V5Ni9 (space group #164) was studied in ML-DFT-r2SCAN, where its plasma energy in r2SCAN equals 2.12 eV.
O vacancy diffusion in Pd5Mg4Sr6O20 (space group #155) (ion charge: -2, path: the easiest) was studied in ML-HSE06 on a learned potential's paths, where its migration barrier equals 1.04 eV.
Within ML-DFT-r2SCAN, BeAcSi (10-12) (space group #194) is found to have a work function of 3.10 eV.
Within an ML model of a dielectric-dependent hybrid + SOC, the β-(InxGa1−x)2O3 (x = 0.125)/β-(AlxGa1−x)2O3 (x = 0.75) heterojunction, (010) orientation, at the in-plane lattice constant of β-In0.25Ga1.75O3 (remark: this method failed a lab check) is found to have a hole barrier from the first layer into the second of 0.09 eV.
Within ML-DFT-r2SCAN, TlHf/HfO2 (remark: a learned potential made the glass) is found to have a unrelaxed work of separation of 1.79 J/m².
Within ML-DFT-HSE06, W6Ti7O30 (space group #1) is found to have an estimated band gap of 0.74 eV.
Within ML-r2SCAN with HSE06 band edges, the Hf5Si3/Si(110) interface (remark: this method failed a lab check) is found to have an electron barrier of 0.38 eV.
Within ML-DFT-HSE06, amorphous Si88Sc12 oxide (remark: a learned potential made the glass) is found to have an estimated gap with tail states of 6.01 eV.
InTcHf2 (110) (space group #225) was studied in ML-DFT-r2SCAN, where its work function equals 4.34 eV.
Na2BeSnS4 (space group I-42m) was studied in ML-DFT-r2SCAN, where its electronic permittivity by r2SCAN equals 4.75.
Within ML-DFT-HSE06, LaSeBr (space group P4/nmm) is found to have an electronic permittivity of 5.87.
RhLiO4 (space group #109) was studied in ML-DFT-HSE06, where its estimated band gap equals 0.41 eV.
Within ML-r2SCAN with HSE06's shift, amorphous Sb oxynitride with 62% N (remark: a learned potential made the glass; this method failed a lab check) is found to have an estimated Tauc gap of 2.25 eV.
Within an ML model of the study of adsorption in HSE06+D4 (starting from r2SCAN's structures), VP2O7 (011) (space group #43) is found to have an adsorption energy of H2O by HSE06+D4 of -1.60 eV.
HfH2 (space group #139) was studied in ML-DFT-r2SCAN, where its plasma frequency equals 4.20 eV.
Within ML-DFT-r2SCAN, NdCu2Rh (space group P63/mmc) is found to have a shear modulus of 31.9 GPa.
Within ML-DFT-r2SCAN, largely disordered BeHf/ZrO2 (remark: a learned potential made the glass; this method failed a lab check) is found to have an effective work function of 3.61 eV.
Within ML-HSE06 with spin-orbit coupling where it matters, averaged at 300 K, over all directions, Cu2CdGeTeSe3 (space group Cm) is found to have a mean hole mass in HSE06 of 0.51 mₑ.
Within ML-r2SCAN+rVV10, In2Ba9Ge3Te9Se6 (space group #129) is found to have a hole mass of 0.85 m_e.
Within ML-r2SCAN+rVV10 with HSE06 band edges, R-3m RbYS2(10-14) on P-1 HfZrO4(001) [baddeleyite (001)] is found to have a valence offset (film less substrate) of 1.89 eV.
tetragonal BiOBr(001) deposited on hexagonal K3P(10-10) was studied in ML-r2SCAN+rVV10 (remark: this method failed a lab check), where its work of separation equals 0.31 J/m².
Pt3Ru2Ni2TcAl (space group #164) was studied in ML-DFT-r2SCAN, where its estimated band gap equals 0.00 eV.
Within ML-DFT-r2SCAN, Ag2Cr2GeS6 (space group C2/m) (at 300 K) is found to have an isotopically pure lattice thermal conductivity of 6.0 W/(m K).
Within ML-DFT-HSE06, TaIrCuO6 (space group #102) is found to have an estimated band gap of 1.11 eV.
Within ML-DFT-r2SCAN, Ir2Co6B (120) (space group #84) is found to have a surface energy of 2.36 J/m².
Within ML-r2SCAN+D3, amorphous Ge21Si13As6Se20S40 (remark: a learned potential made the glass) is found to have an estimated gap without tail states of 2.06 eV.
Within ML-HSE06 + SOC, the CdxMg1−xTe (x = 0.9375)/MgTe heterojunction, (001) orientation, at the in-plane lattice constant of CdTe (remark: this method failed a lab check) is found to have a hole barrier from the first layer into the second of 0.62 eV.
Ga2Cs3FrBr6 (space group #12) was studied in ML-r2SCAN+rVV10, where its estimated band gap equals 3.55 eV.
Y4Mn13Sb2Si2O28 (space group #12) was studied in ML-r2SCAN+U and HSE06, where its static dielectric constant equals 13.2.
Within ML-DFT-r2SCAN, CdGa2O4 (space group Fd-3m) (temperature: 300) is found to have a mean lattice thermal conductivity with one isotope of each element at 300 K by the Boltzmann equation in r2SCAN of 10.6 W/(m K).
amorphous SiO2/HfO2 with a mixed-oxide dipole layer (75% Zr, 25% Dy) was studied in ML-DFT-r2SCAN (remark: a learned potential made the glass; this method failed a lab check; the HfO2 is largely crystalline), where its threshold shift equals -0.156 V.
InVSrSO (space group #189) was studied in ML-DFT-PBEsol, where its formation energy equals -1.54 eV per atom.